Surrogate-model predictions

- Pm-3m CoAl(100) on P4/nmm TaMoN(001): ML-r²SCAN+rVV10 work of separation 3.65 J/m²
- VRh$_3$(110) [Pm$\bar{3}$m] on a tantalum nitride (100) [Fm$\bar{3}$m] substrate: ML-r²SCAN+rVV10 work of separation 3.46 J/m²
- MnIr(110) [P4/mmm] on an argon(111) [Fm$\bar{3}$m] substrate: ML-r²SCAN+rVV10 (remark: this method failed a lab check: work of separation) work of separation 0.24 J/m²
- RbTbSe$_2$(0001) [R$\bar{3}$m] on a SrGa$_4$O$_7$(110) [C2/c] substrate: ML-r²SCAN+rVV10 work of separation 0.47 J/m²